ML-r²SCAN predicts that amorphous Fe53Al40Ta7 oxide (remark: a learned potential made the glass) has a static dielectric constant of 12.6.
ML-r²SCAN gives orthorhombic Y3Zr2Ni20Ge2Pd3 in Pmmm a resistivity ρ at 300 K of 29.4 μΩ cm.
ML-r²SCAN+rVV10 gives orthorhombic cadmium gold aluminum selenide (Cd2AuAlSe4) in Pmma an electron band mass of 0.160 mₑ.
ML-r²SCAN gives a (10-11)-oriented surface of trigonal CsBaB3O6 in P321 (from the bulk band edges) an E_vac − E_VBM of 5.76 eV.
ML-r²SCAN predicts that trigonal lanthanum yttrium nitride (LaYN2) in P3121 has an electronic dielectric constant of 7.37.
ML-r²SCAN predicts that orthorhombic Cr-Co-Ir compound CrCo5Ir6 in Immm has a ΔHf of 0.00 eV atom⁻¹.
ML-r²SCAN and r²SCAN+rVV10 predicts that monoclinic MgAs2F12 in C2 has an electronic dielectric constant of 2.01.
ML-r²SCAN predicts that NdBi2S4Br in P4/mmm has a bulk modulus B of 47.4 GPa.
ML-r²SCAN+rVV10 with HSE06 band edges predicts that the Mo5Si3(110)/BiO2(100) contact (remark: this method failed a lab check) has an electron Schottky barrier of 0.39 eV.
ML-r²SCAN gives monoclinic ZrFe2GeIr16Rh5 in Pm a plasma frequency of 2.88 eV.
ML-r²SCAN gives Co and Ge on each other's sites in CaCoGe2 in Cmcm (charge: 0) an antisite pair formation energy (nearby sites) of 1.14 eV.
ML-HSE06 predicts that a (100)-oriented surface of monoclinic Te2Se2O3 in P21 (from the bulk band edges) has an E_vac − E_VBM of 6.38 eV.
ML-r²SCAN gives hexagonal Sc-Mn-Al compound ScMn3Al2 in P63/mmc a shear modulus of elasticity of 65 GPa.
ML-r²SCAN predicts that the (-111) surface of Hf3Al4C3N12 in P-1 has a γ_surf of 1.09 J/m2.
an ML model of a dielectric-dependent hybrid + spin-orbit coupling predicts that β-Ga2O3/β-Al0.5In0.5GaO3 on β-In0.5Ga1.5O3(001) (remark: this method failed a lab check) has a conduction band lineup (β-Al0.5In0.5GaO3 measured from β-Ga2O3) of 0.13 eV.
ML-r²SCAN+rVV10 with HSE06 band edges predicts that a ZnGeP2(101)/AgAlO2(10-10) junction has a valence band lineup (ZnGeP2 measured from AgAlO2) of 1.57 eV.
ML-r²SCAN+rVV10 gives amorphous Al2O3-La2O3-Y2O3-HfO2 (molar ratio 52.3:24.3:10.3:13.1) (remark: a learned potential made the glass) a ΔE_form of -3.50 eV atom⁻¹.
ML-r²SCAN predicts that amorphous As93Ta7 oxide (remark: a learned potential made the glass) has an estimated gap with tail states of 3.26 eV.
ML-HSEsol gives trigonal Th2N2Se in P-3m1 an ε(0) of 20.1.
ML-r²SCAN gives TiMoZn6 in P4/mmm an unscreened plasma frequency ωp from the r²SCAN functional of 3.44 eV.
ML-r²SCAN+rVV10 predicts that bilayer TcTe2 (remark: this method failed a lab check) has a work of adhesion of 0.329 J/m2.
ML-r²SCAN gives I in the Ag matrix (T = 650 K) a free energy of grain boundary segregation of -0.62 eV.
ML-HSE06 gives a neutral O vacancy in monoclinic Cs2TiW2TeO12 in C2/m (O-rich) an energy of formation of 2.04 eV.
ML-r²SCAN gives tetragonal zirconium tantalum nitride (Zr2TaN3) in I4/mmm an estimated electronic band gap of 0.00 eV.
ML-r²SCAN+rVV10 with HSE06 band edges predicts that the TbMg(110)/Cu2O(110) contact (remark: this method failed a lab check; 4f levels left out) has an electron Schottky barrier of 0.47 eV.
ML-r²SCAN+U predicts that monoclinic Li2VO(P2O7) in P21/c (for T = 300 K) has a lattice thermal conductivity κ_pure of isotopically pure material of 3.6 W/(m·K).
ML-r²SCAN gives trigonal CaTiZn3Sn2N6 in P3m1 an ε(0) of 28.3.
ML-r²SCAN+D3 predicts that amorphous Se40Sb36Ga14As10 (remark: a learned potential made the glass) has an energy of formation per atom of -0.22 eV atom⁻¹.
ML-HSE06 predicts that tetragonal PtInTeO6 in P42nm has an estimated electronic band gap of 0.00 eV.
ML-r²SCAN gives tetragonal AuSbSe2 in I41/amd a ΔHf of -0.04 eV atom⁻¹.
ML-r²SCAN gives a Ni3Zr gate on a-ZrO2, interfacial oxygen 7 nm⁻² (remark: a learned potential made the glass; this method failed a lab check) an effective workfunction Φ_eff of 4.18 eV.
ML-PBEsol + spin-orbit coupling gives tetragonal HfAlGeAu in I-42m a resistivity ρ at 300 K of 29.7 μΩ cm.